Learned estimates of DFT results for real and hypothetical materials.

We ran ML-DFT (r2SCAN) on CsNaGdTaO$_5$ (space group P6$_3$/mmc) and found that its estimated E$_g$^dir is 3.89 eV.
We ran ML-r²SCAN shifted to the HSE06 gap on GaCu$_3$F$_9$ (space group C222$_1$) and found that its n$_c$(589 nm) is 1.54.
When Ce$_3$MgZrSn$_7$Pd$_2$ (space group I4/mmm) is calculated with ML-DFT (r2SCAN), the interband contribution to ε$_2$ at 5 eV is 8.5.
When Ca$_3$Sc$_2$Si$_4$O$_{14}$ (space group Pm) is calculated with ML-DFT (r2SCAN), the mass-specific isochoric heat capacity at 298 K is 0.715 J g⁻¹ K⁻¹.